These calculated values have been blurred a little, so none is exact.

When crystalline Mo3Ni on top of a-Al2O3 (remark: a learned potential made the glass) is treated with approximate DFT (r2SCAN), the unrelaxed W_ad is 2.2 J m⁻².
With the approximate hybrid DFT (HSE06) functional, the metastable transition level ε(−5/−4) measured down from the CBM for P on Si's site next to a vacancy of Hf in HfSiO4 (I41/amd) (remark: P_Si–v_Hf(-5) may not be converged; P_Si–v_Hf can rearrange into a lower defect) works out to 2.3 eV.
What does approximate hybrid DFT (HSE06) give for the acceptor ionization energy (−1/0) of the O–C complex (ON–CN) in h-boron nitride (P63/mmc) (remark: at or just beyond a band edge in HSE06)? about 6.0 eV.
The value we adopt for the approximate hybrid DFT (HSE06) migration energy barrier along the [1 0 0] direction of Mo migration by the interstitial mechanism in SnO2 (P42/mnm, rutile, charge +3, unpaired electrons: 3) (remark: At the lowest form or the saddle a carrier is only weakly bound, and spreads over much of the supercell; If the spin changes on the way, to 1 unpaired electrons, the barrier in r2SCAN could be as low as 1.38 eV; If the spin changes on the way, to 1 unpaired electrons, the barrier in HSE06 could be as low as 1.51 eV) is about 1.67 eV.
The approximate DFT (r2SCAN) relative energy of the most stable configuration found at 4.54 Å separation (q = +2, closest pair set to zero) for the S–C complex (SN–CGa) in hexagonal gallium mononitride is 0.75 eV.
Approximate hybrid DFT (HSE06) conduction band offset E_c(Si0.75Ge0.25) − E_c(Si) for the interface of Si0.75Ge0.25 on Si(001) (remark: the alloy is an ordered stand-in): about -0.1 eV.
Within approximate hybrid DFT (HSE06), the metastable transition level ε(+4/+5) measured from the VBM for the Cl–C complex (ClO–CO) in beta-gallium sesquioxide (remark: C_O–Cl_O(+5) may not be converged; the host may rearrange around C_O–Cl_O(+5)) comes to 2.3 eV.
Our approximate dielectric-dependent hybrid + SOC estimate of the conduction band offset E_c(β-Al1.5Ga0.5O3) − E_c(β-Al1.25Ga0.75O3) for a β-(Al0.625Ga0.375)2O3/β-(Al0.75Ga0.25)2O3 heterostructure, pseudomorphic on β-Al1.5Ga0.5O3(−201) is about 0.04 eV.
With approximate r²SCAN+rVV10, the work per unit area to rigidly separate the interface for Rh(100)/single-layer SnSe (remark: the sheet didn't stay whole) is about 2.7 J m⁻².
For a system consisting of the cubic NdS(100)/tetragonal AgGaS2(101) interface (remark: this method failed a lab check: work of separation), the approximate r²SCAN+rVV10 work of separation (WoS) is 0.79 J m⁻².
The approximate DFT (r2SCAN) dopant energy at the interface relative to that in bulk GaSb for boron substituted for gallium at the interface of InAs grown on GaSb(001) (at a coverage of 1.33 × 10¹⁴ atoms cm⁻²) is about 0.08 eV.
Going by approximate DFT (r2SCAN), the energy of the highest-lying transition state in which the impurity atom moves for diffusion of the Ge_{Ga}-V_{Ga} complex in wurtzite gallium mononitride (q = -2) should be about 2.4 eV.
This section concerns diffusion of the Mo_{Ni}-V_{Ni} complex in fcc nickel, whose energy of the highest-lying transition state in which the impurity atom moves in approximate DFT (r2SCAN) is 1.7 eV.
If approximate r²SCAN with HSE06 band edges is used for the CdSe(0001)/ScRh interface (remark: this method failed its lab check), the resulting p-type Schottky barrier height is 2.07 eV.
The predicted association energy for neutral defects (positive if bound) for the Sr–Al complex (SrHf–AlZr) in ordered Hf0.5Zr0.5O2 (Pc, atomically ordered alloy) (remark: the host may rearrange around Al_Zr–Sr_Hf(0)), using approximate hybrid DFT (HSE06), is about 1.4 eV.
Result for carbon replacing silicon at site 2 (surrounded by 1 Ti and 4 Si) in atomic plane 1 of sample 3 of an amorphous Ti0.33Si0.67 contact on silicon, approximate r²SCAN (VASP, relaxed) level, electron injection barrier shift: about -0.2 eV.
In approximate PBE0, the association energy for Y_{La}^0 + V_{O}^0 -> (Y_{La}–V_{O})^0 (positive if bound) associated with Y on La's site next to a vacancy of O in hexagonal La2O3 (P-3m1) is 0.3 eV.
